Approximate values: calculated results with some random noise added.

With the approximate DFT-HSE06 functional, the (0/+) defect level above the top of the valence band for a vacancy of Ge next to interstitial H in diamond-cubic Ge (Fd-3m) (remark: at or just beyond a band edge in HSE06) works out to 0.16 eV.
At the approximate DFT-r2SCAN level, the highest solute-jump saddle-point energy E_sp for migration of the Mg_{Y}–V_{Y} pair in rhombohedral YOF (charge state -4) (remark: 1 of the search's elastic bands or relaxations gave no result, which could hide a lower path; The guest and the vacancy have formal charges of one sign, so they may repel, and be kept together only by the definition) is about 1.6 eV.
The approximate DFT-HSE06 pair binding energy (neutral defects, > 0 is attractive) for Al on Si's site next to B on Si's site in 4H-SiC (P63mc) is 0.58 eV.
Entry for Li on Ga's site next to Mg on Ga's site in wurtzite GaN (P63mc): approximate DFT-r2SCAN pair binding energy (Li_{Ga}′′ + Mg_{Ga}′ ⇌ (Li_{Ga}–Mg_{Ga})′′′, > 0 is attractive) = -0.98 eV.
We consider a PtSe2/WTe2 van der Waals heterostructure, for which the approximate r2SCAN+rVV10 with HSE06 band edges conduction-band edge of PtSe2 above that of WTe2 is -0.11 eV.
For reference, the approximate PBE0 (−/0) defect level above the top of the valence band for gallium substituting for magnesium neighboring the oxygen vacancy (Ga_{Mg}–V_{O}) in B1 MgO is about 6.3 eV.
For the Pt(100)/monolayer ZrNCl contact, the W_ad (unrelaxed) at the approximate r2SCAN+rVV10 level of theory is 0.75 J/m^2.
The approximate r2SCAN+rVV10 number for the ideal work of separation of the zinc-blende AlSb(110)/perovskite CaSnO3(100) interface is 1.1 J/m^2.
Our approximate DFT-HSE06 estimate of the metastable (4−/3−) defect level below the bottom of the conduction band for Hf vacancy in HfO2 (Pca21) (remark: v_Hf(-4) may not be converged; v_Hf can rearrange into a lower defect) is about 4.0 eV.
Checked the approximate HSE06+SOC E_seg relative to the bulk for B for Ge in plane 3 (site 5, with 2 Ge and 2 Si as neighbours) at a contact of amorphous Ti0.50(Si,Ge)0.50 on Si0.5Ge0.5, wide sample 7 and got about -0.27 eV.
Within the approximate DFT-HSE06 approximation, the metastable (0/+) defect level below the bottom of the conduction band for F on O's site next to interstitial H in wurtzite ZnO (P63mc) takes the value about 1.5 eV.
